Properties predicted by machine learning for known or invented materials (not first-principles results).

F on O's site in Ba2SrTeO6 (R-3) was studied in ML-HSE06 (remark: further charges may be stable), where its (-/0) charge transition level above the VBM equals 3.69 eV.

the amorphous SiO₂/HfO₂ interface modified by an oxide layer of 75 at.% Nb and 25 at.% Te on a cation basis was studied in ML-r²SCAN (remark: a learned potential made the glass; this method failed a lab check; the HfO2 is largely crystalline), where its threshold voltage shift equals -0.476 V.